Estimates for ideal, clean interfaces

Cu2ZnGeS4(110)/Ca2Ta2O7(110) junction by ML-estimated r2SCAN+rVV10 => work of separation (WoS) 0.62 J/m2
WC(10-11) (P-6m2)/PtCoO<sub>2</sub>(0001) (R-3m) stack by ML-estimated r2SCAN+rVV10 => work of separation (WoS) 6.49 J/m2
Ti<sub>4</sub>O<sub>5</sub>(100) (I4/m)/ZrN(100) (Fm-3m) stack by ML-estimated r2SCAN+rVV10 => work of separation (WoS) 1.77 J/m2
Pt<sub>2</sub>B(0001) (P6<sub>3</sub>/mmc)/ThRh<sub>3</sub>(100) (Pm-3m) stack by ML-estimated r2SCAN+rVV10 => work of separation (WoS) 3.88 J/m2
HfC(100) (Fm-3m)/K<sub>2</sub>Te(110) (Fm-3m) stack by ML-estimated r2SCAN+rVV10 (remark: this method failed a lab check: work of separation) => work of separation (WoS) 0.45 J/m2
CoAl(100) (Pm-3m)/ThRh<sub>3</sub>(100) (Pm-3m) stack by ML-estimated r2SCAN+rVV10 => work of separation (WoS) 6.49 J/m2
I4/mcm Ni2B(101) on Pm-3m MgAu(100) by ML-estimated r2SCAN+rVV10 => work of separation (WoS) 3.27 J/m2
Ac(110) (Fm-3m)/YSi<sub>2</sub>(103) (I4<sub>1</sub>/amd) stack by ML-estimated r2SCAN+rVV10 => work of separation (WoS) 1.82 J/m2
BiI<sub>3</sub>(01-12) (R-3)/Cu<sub>2</sub>CdSnTe<sub>4</sub>(101) (I-42m) stack by ML-estimated r2SCAN+rVV10 => work of separation (WoS) 0.32 J/m2
TiAl(001) (P4/mmm)/YP(100) (Fm-3m) stack by ML-estimated r2SCAN+rVV10 => work of separation (WoS) 3.32 J/m2
BaNb<sub>2</sub>O<sub>6</sub>(021) (C222<sub>1</sub>)/ZnSe(100) (F-43m) stack by ML-estimated r2SCAN+rVV10 => work of separation (WoS) 0.54 J/m2
R32 Ni3Se2(10-11) on I4/mmm MoSi2(001) by ML-estimated r2SCAN+rVV10 => work of separation (WoS) 1.86 J/m2
AlSb(111)B (F-43m)/CuPN<sub>2</sub>(100) (I-42d) stack by ML-estimated r2SCAN+rVV10 => work of separation (WoS) 1.99 J/m2
ScAl<sub>3</sub>(100) (Pm-3m)/MgPd(100) (Pm-3m) stack by ML-estimated r2SCAN+rVV10 => work of separation (WoS) 3.72 J/m2
YTaO<sub>4</sub>(001) (P2/c)/AlN(11-20) (P6<sub>3</sub>mc) stack by ML-estimated r2SCAN+rVV10 => work of separation (WoS) 2.94 J/m2
Au(111) on BeO(10−10) (wurtzite structure) by ML-estimated r2SCAN+rVV10 (remark: this method failed a lab check: a work of adhesion's change between two substrates) => interfacial cleavage energy 0.58 J/m2